{"formula": "tetragonal ZrCu₂Sn₂", "sg": "I4/mmm", "xc": "ML-r²SCAN", "imaginary part of the interband dielectric function at 3 eV": 16}
{"formula": "tetragonal V₄Fe₆N₇", "sg": "P4mm", "xc": "ML-GGA-PBEsol", "density of states at the Fermi energy [per eV per atom]": 0.57}